Estimates from a network trained on simulations for real and hypothetical materials

When interstitial Sr in Sr3HfO5 (P-4n2) (in the growth that favours it most) is calculated with ML-r2SCAN with HSE06 band edges (remark: further charges may be stable), the defect formation energy with E$_{F}$ halfway between the VBM and CBM is 0.46 eV.
When La6As2Te3S (C2/m) is calculated with ML-r2SCAN+rVV10, the plasma energy is 2.88 eV.